Machine-learning estimates, not calculations

crystal	functional	remark	work of separation W$_{sep}$ [J/m^2]
Ti$_{3}$Al(10$\bar{1}$0)/Re(10$\bar{1}$0) junction	ML-predicted r2SCAN+rVV10	-	6.14
V(110)/Ni$_{2}$B(101) junction	ML-predicted r2SCAN+rVV10	-	5.01
In(110)/CuAu$_{3}$(100) junction	ML-predicted r2SCAN+rVV10	-	2.22
P-3m1 ZrTe2(0001) on P63mc CdS(0001)A	ML-predicted r2SCAN+rVV10	this method failed a lab check: work of separation	0.42
RbErO$_{2}$(0001)/Sc$_{2}$O$_{2}$S(0001) junction	ML-predicted r2SCAN+rVV10	-	0.31
R-3m MoB2(10-14) on P63/mmc MoSe2(0001)	ML-predicted r2SCAN+rVV10	this method failed a lab check: work of separation	0.74
ZrPtGe(100)/RuGa$_{2}$(111) junction	ML-predicted r2SCAN+rVV10	this method failed a lab check: work of separation	3.48
Pd-ended PdCoO$_{2}$(0001) (delafossite structure)/Al(001) interface	ML-predicted r2SCAN+rVV10	this method has passed no lab check, and failed one on pairs that react	5.42
Ti$_{2}$AlC(0001)/AlAs(110) junction	ML-predicted r2SCAN+rVV10	this method failed a lab check: work of separation	2.86
TaAs(101)/PtGe$_{2}$(110) junction	ML-predicted r2SCAN+rVV10	-	1.8
Hf$_{2}$Si(001)/TiSe(10$\bar{1}$0) junction	ML-predicted r2SCAN+rVV10	-	2.83
Pnma PtSi(100) on P4/nmm CaHI(001)	ML-predicted r2SCAN+rVV10	this method failed a lab check: work of separation	0.27
Pnma Co2Si(001) on P4/mmm CoPt(100)	ML-predicted r2SCAN+rVV10	-	5
Sc$_{2}$S$_{3}$(001)/CaF$_{2}$(110) junction	ML-predicted r2SCAN+rVV10	-	0.89
P63/m Nb3Se4(10-10) on I41md NbP(101)	ML-predicted r2SCAN+rVV10	-	1.62
Cr(110) on SiC(10−10) (4H structure)	ML-predicted r2SCAN+rVV10	this method failed its lab check	3.45